Neither calculated nor measured, every value below is a machine-learned model's estimate of what the named method would find. Some random noise has been added.

Within surrogate r2SCAN, the segregation energy (energy change on moving the dopant from inside the semiconductor to its most stable interface site) for the NbB/Si(100) heterointerface hosting the Co interstitial (remark: an idealized interface) comes to -2.45 eV.
We report the surrogate r2SCAN film-substrate work of separation (including relaxation, with the impurity remaining on the surface where it is more stable) for Al(111) on ZrSi(210) (FeB structure) with F impurities at 5.5e14 cm⁻² between them (remark: not checked against measurements) as 1.0 J/m^2.
The predicted interfacial work of separation for Sb(0001) deposited over an amount of B equivalent to 1.88 ML on Si-terminated W5Si3(110) (W5Si3 structure) (remark: not checked against measurements), using surrogate r2SCAN, is 0.0 J/m^2.
For the complex formed by a F substitutional on As and a W interstitial defect in cubic boron arsenide (F-43m), the binding energy (> 0 is attractive) for neutral defects at the surrogate HSE06 level of theory is about 2.63 eV.
What does surrogate HSE06 give for the E_b for neutral defects (energy released on pairing) of Si on Be's site next to interstitial H in wurtzite BeO (P63mc)? about 0.28 eV.
For reference, the surrogate HSE06 pair binding energy for neutral defects (isolated defects minus complex) for a barium-on-aluminum substitution neighboring a nickel-on-aluminum substitution (Ba_Al–Ni_Al) in theta-Al2O3 is 0.7 eV.
The short answer is that the surrogate HSE06 pair binding energy for neutral pair from neutral constituents (isolated defects minus complex) for interstitial Fe next to interstitial vanadium in cubic BAs (F-43m) is 1.46 eV.
For a monovacancy with two Se substituted in its first shell in Si-I, the surrogate HSE06 total binding energy (fully separated minus clustered, neutral charge states throughout) is 5.8 eV.
Result for Sb on O's site next to interstitial Al in HfSiO4 (I41/amd), surrogate HSE06 level, E_bind (> 0 is attractive) for neutral defects: 3.62 eV.
Our surrogate r2SCAN estimate of the energy of segregation (dopant at the optimal interface site minus dopant in the semiconductor) for one Li atom in an interstitial position at the junction of Zr3In and Si(100) (remark: an idealized interface) is -0.4 eV.
This section concerns the Au(111)/VC(001) (rock salt structure) stack with a sheet density of 9.3e14 C atoms per cm² between the layers (remark: this method has passed no lab check, and failed one on pairs that react), whose relaxed separation work (lower of the values for leaving the impurity on the film or on the substrate) in surrogate r2SCAN+rVV10 is 1.73 J/m^2.
Next is the GaV cluster in germanium after capturing an interstitial Nb atom, where surrogate HSE06 puts the incremental binding energy (separate cluster and interstitial minus the combined complex, all neutral) at 3.1 eV.
The surrogate r2SCAN+rVV10 value of the impurity-modified work of separation for Sn(100) bonded to NbN(001) (rock salt structure) with 2.1e14 atoms/cm² of B in between (remark: this method has passed no lab check, and failed one on pairs that react) is about 1.6 J/m^2.
The relaxed film-substrate work of separation for Co(0001)/WSi2(001) (molybdenum disilicide structure) with O at a coverage of 1/4 ML between film and substrate (remark: not checked against measurements), according to surrogate r2SCAN, is 2.33 J/m^2.
We report the surrogate HSE06 cumulative binding energy for the dopant-decorated vacancy Al4V in germanium (remark: all defects neutral) as 1.9 eV.
Here the binding energy for neutral defects (isolated defects minus complex) for the C interstitial neighboring the F interstitial (C$_\text{i}$–F$_\text{i}$) in germanium is given by surrogate HSE06 as 1.7 eV.
Here the binding energy (positive if they attract) (between neutral defects) for a vacancy of Ti next to interstitial vanadium in anatase TiO2 (I41/amd) is given by surrogate HSE06 as about 8.6 eV.
